Machine-learning estimates, not calculations

cubic lanthanum(111)/Co$_2$MnSi(111) was studied in ML-r2SCAN+rVV10, where its ideal work of separation equals 3.69 J m-2.

Within ML-r2SCAN+rVV10, Pm-3m YbIn(110) on F-43m YPtSb(110) (remark: this method failed a lab check: work of separation) is found to have an ideal work of separation of 1.99 J m-2.

Within ML-r2SCAN+rVV10, Pm-3m TmAu(110) on P63/mmc PdTe(10-11) is found to have an ideal work of separation of 2.23 J m-2.

Within ML-r2SCAN+rVV10, P63/mmc C(0001) on Immm V3B4(110) is found to have an ideal work of separation of 0.42 J m-2.

Within ML-r2SCAN+rVV10, Pm-3n V3Sn(100) on Fm-3m NdSb(100) is found to have an ideal work of separation of 1.85 J m-2.

Within ML-r2SCAN+rVV10, hafnium ditelluride (0001)/lutetium pyrosilicate (110) (remark: this method failed a lab check: work of separation) is found to have an ideal work of separation of 0.37 J m-2.

Within ML-r2SCAN+rVV10, indium antimonide (110)/gadolinium scandate (100) is found to have an ideal work of separation of 0.57 J m-2.

Within ML-r2SCAN+rVV10, HfIr$_3$(100)/ThNi$_2$(10$\bar{1}$0) is found to have an ideal work of separation of 5.95 J m-2.

dimolybdenum boride (001)/tetragonal yttrium disilicide (001) was studied in ML-r2SCAN+rVV10, where its ideal work of separation equals 5.31 J m-2.

Within ML-r2SCAN+rVV10, dirhodium phosphide (100)/BaMoO$_3$(100) is found to have an ideal work of separation of 3.7 J m-2.

Within ML-r2SCAN+rVV10, Fm-3m PbS(100) on Fm-3m SrCl2(110) is found to have an ideal work of separation of 0.37 J m-2.

erbium(10$\bar{1}$1)/MgO$_2$H$_2$(0001) was studied in ML-r2SCAN+rVV10 (remark: this method failed a lab check: work of separation), where its ideal work of separation equals 0.83 J m-2.